Output of a DFT surrogate for known or invented materials

[ML-r2SCAN+rVV10] SiNaBiOx glass (Si:Na:Bi = 60:31:9) (remark: a learned potential made the glass): formation energy per atom (E_form) = -2.68 eV atom⁻¹